Output of a DFT surrogate for possibly hypothetical materials (not first-principles results).

[ML-DFT-r2SCAN] Tl impurity in W at T = 400 K: Gibbs free energy of grain boundary segregation = -1.88 eV
[an ML model of the study of adsorption in HSE06+D4 (starting from r²SCAN's structures)] InRh5Au2 (I4/mmm), (101) surface: ΔE_ads of H (HSE06-D4) = -0.80 eV
[ML-RPBE] EuYZn₂Rh₆ (P3̄1m), (101̄1) facet: Ead of N using RPBE = -0.41 eV
[ML-DFT-r2SCAN] ErOF (P2₁/c), F_O–O_F double antisite, charge: 0: energy required to interchange two atoms on nearby lattice sites = 0.75 eV
[ML-DFT-r2SCAN] TiV14Fe (Cmmm): estimated band gap = 0.00 eV
[ML-DFT-r2SCAN] amorphous Co₅₀Fe₁₁Nb₁₆Zr₂₃ (remark: a learned potential made the glass): formation energy per atom = -0.01 eV/atom
[ML-DFT-HSE06] Ba₂MgC₆O₆N₆ (R3̄), cobalt on the magnesium site (CoMg) (remark: further charges may be stable): acceptor ionization energy (0/-) = 4.88 eV
[an ML model of a dielectric-dependent hybrid + SOC] β-Al₀.₇₅In₀.₅Ga₀.₇₅O₃/β-(Al₀.₇₅In₀.₂₅)₂O₃ heterostructure, (2̄01) orientation, at the in-plane lattice constant of β-Al₁.₅Ga₀.₅O₃ (remark: this method failed a lab check): valence band offset (first layer relative to the second layer) = 0.35 eV
[ML-DFT-r2SCAN] Mo₃Lu/amorphous ZrO₂ stack (remark: a learned potential made the glass; this method failed a lab check): effective metal work function = 3.69 eV
[ML-DFT-r2SCAN] K₂Na₂BaNiAs₂S₂ (Pmma): estimated band gap = 0.43 eV
[ML-DFT-r2SCAN] AlInO₂ (P2₁): me* = 0.45 m₀
[ML-r²SCAN+rVV10] RhAuBi₆ (R3̄): estimated band gap = 0.00 eV
[ML-DFT-HSE06] Mn₃Bi₂Sb (Immm): estimated band gap = 0.00 eV
[an ML model of a dielectric-dependent hybrid + SOC] SrZr₀.₇₅Hf₀.₂₅O₃/Ba₀.₅Pb₀.₅HfO₃ heterostructure, (001) orientation, at the in-plane lattice constant of NdScO₃ (remark: this method failed a lab check): valence band offset (first layer relative to the second layer) = -0.94 eV
[ML-DFT-r2SCAN] Y₂Zn₂S₅ (P4̄m2): heat of formation = -1.68 eV/atom
[ML-r²SCAN+U] Co₃P₂H₁₈CN₈O₈ (C2/c), 300 K: kL (no isotope scattering) = 2.23 W/mK
[ML-DFT-r2SCAN] TiTaN (P4/nmm), (111) facet: surface energy = 2.32 J/m2
[an ML model of the study of adsorption in HSE06 (starting from r²SCAN's structures)] Ta2Nb3Mo3 (Immm), (011) surface: CO adsorption energy (HSE06) = -2.66 eV
[ML-DFT-r2SCAN] Ti₄MnAl₃ (P4/mmm), (113) facet: surface energy = 1.95 J/m2
[ML-DFT-r2SCAN] AgPbSe (P3̄m1): heat of formation = -0.22 eV/atom
[ML-HSE06, on the structure from r²SCAN+U] Sr₂SnMoO₆ (I4/m): ε∞ = 4.45
[ML-r²SCAN+rVV10 with HSE06 band edges] monolayer SnSe2 on Al(110) (remark: this method failed a lab check): Schottky barrier height for electrons = 0.43 eV
[ML-r²SCAN+rVV10] CsBaTaSe4 (P21/m), (100) surface: surface energy = 0.24 J/m2
[ML-r²SCAN+rVV10] Yb₂Fe₂I (P6₃/mmc): B0 = 47.7 GPa